Learned estimates of DFT results for possibly hypothetical materials (not simulated directly)

crystal; space group; system; theory; ΔE_f [eV]
Zr2Rh3Cu4; C2/m; neutral copper monovacancy (V_Cu), Cu-rich regime; ML-r2SCAN; 1.14
titanium disilicide (TiSi2); Pa-3; neutral titanium monovacancy (V_Ti), Ti-rich regime; ML-r2SCAN; 3.42
CsNdCuTe3; Cmcm; neutral Cs vacancy, Cs-rich; ML-r2SCAN; 3.67
La7Sn9Pd5Au3; Pmmm; neutral lanthanum monovacancy (V_La), La-rich regime; ML-r2SCAN; 3.88